Machine-learning estimates, not calculations

compound & theory & remark & result \\
\hline
cubic Ge(100)/sulvanite-type Cu$_3$TaTe$_4$(100) & estimated r²SCAN+rVV10 & - & ideal work of separation (W$_{sep}$) 0.79 J m⁻² \\
Cmcm TaB(010) on I-43d Sc4C3(100) & estimated r²SCAN+rVV10 & this method failed a lab check: work of separation & ideal work of separation (W$_{sep}$) 4.35 J m⁻² \\
fcc Pt(100)/rhombohedral NiS(10-11) & estimated r²SCAN+rVV10 & - & ideal work of separation (W$_{sep}$) 2.72 J m⁻² \\
body-centered tetragonal In(110)/rhombohedral Y$_6$WO$_{12}$(10-11) & estimated r²SCAN+rVV10 & this method failed a lab check: work of separation & ideal work of separation (W$_{sep}$) 0.95 J m⁻² \\
Zn(0001) on TiN(001) (rock salt structure) & estimated r²SCAN+rVV10 & this method has passed no lab check, and failed one on pairs that react & separation work 1.12 J m⁻² \\
orthorhombic PtGe$_2$(010)/cubic FeNi$_3$(111) & estimated r²SCAN+rVV10 & - & ideal work of separation (W$_{sep}$) 2.99 J m⁻² \\
hexagonal CdSe(11-20)/spinel MgSc$_2$S$_4$(110) & estimated r²SCAN+rVV10 & - & ideal work of separation (W$_{sep}$) 0.62 J m⁻² \\
interface between Sr(001) and Ti$_2$N(101) (anti-rutile structure) & estimated r²SCAN+rVV10 & this method has passed no lab check, and failed one on pairs that react & separation work 1.42 J m⁻² \\
hcp Os(10-10)/cubic Ag$_3$PO$_4$(100) & estimated r²SCAN+rVV10 & this method failed a lab check: work of separation & ideal work of separation (W$_{sep}$) 2.2 J m⁻² \\
interface between Ta(110) and TiSi$_2$(111) (C54 structure) & estimated r²SCAN+rVV10 & this method has passed no lab check, and failed one on pairs that react & separation work 4.04 J m⁻² \\
interface between Zr(0001) and GaPO$_4$(01−12) (berlinite structure) & estimated r²SCAN+rVV10 & this method failed a lab check: a work of adhesion's change between two substrates & separation work 2.51 J m⁻² \\
L12 Ni$_3$Si(100)/tetragonal Ti$_5$Si$_4$(101) & estimated r²SCAN+rVV10 & - & ideal work of separation (W$_{sep}$) 4.86 J m⁻² \\
C15 PrMg$_2$(100)/cubic NbO(100) & estimated r²SCAN+rVV10 & - & ideal work of separation (W$_{sep}$) 2.7 J m⁻² \\
δ-NbN(100)/hexagonal Li$_3$P(0001) & estimated r²SCAN+rVV10 & this method failed a lab check: work of separation & ideal work of separation (W$_{sep}$) 1.04 J m⁻² \\
C40 TaGe$_2$(10-10)/hexagonal WC(10-10) & estimated r²SCAN+rVV10 & - & ideal work of separation (W$_{sep}$) 3.29 J m⁻² \\
interface between Ta(110) and KTaO$_3$(110) (cubic perovskite structure) & estimated r²SCAN+rVV10 & this method failed a lab check: a work of adhesion's change between two substrates & separation work 1.86 J m⁻² \\
MAX-phase Ti$_2$GaN(0001)/tetragonal Y$_2$BiO$_2$(103) & estimated r²SCAN+rVV10 & - & ideal work of separation (W$_{sep}$) 2.69 J m⁻² \\
Pd(111) on Li2O(111) (antifluorite structure) & estimated r²SCAN+rVV10 & this method failed a lab check: a work of adhesion's change between two substrates & separation work 0.81 J m⁻² \\
rhombohedral NaTmS$_2$(0001)/cubic BaO(100) & estimated r²SCAN+rVV10 & - & ideal work of separation (W$_{sep}$) 0.66 J m⁻² \\
Pm-3m BaNbO3(110) on Pbcn V2C(110) & estimated r²SCAN+rVV10 & - & ideal work of separation (W$_{sep}$) 2.83 J m⁻² \\
defect chalcopyrite ZnAl$_2$Te$_4$(100)/stannite Ag$_2$ZnSnS$_4$(001) & estimated r²SCAN+rVV10 & - & ideal work of separation (W$_{sep}$) 0.32 J m⁻² \\
fcc Co(111)/trigonal PtSe$_2$(0001) & estimated r²SCAN+rVV10 & - & ideal work of separation (W$_{sep}$) 1.68 J m⁻² \\
tetragonal CdSnP$_2$(110)/tetragonal ZnSnP$_2$(110) & estimated r²SCAN+rVV10 & - & ideal work of separation (W$_{sep}$) 1.74 J m⁻² \\
rhombohedral Bi(01-12)/hexagonal Hf(10-10) & estimated r²SCAN+rVV10 & - & ideal work of separation (W$_{sep}$) 2.54 J m⁻² \\